ML-r2SCAN meta-GGA predicts that tetragonal Mg4GaSn4 (No. 139) has a density of states at the Fermi level of 0.408 per eV per atom.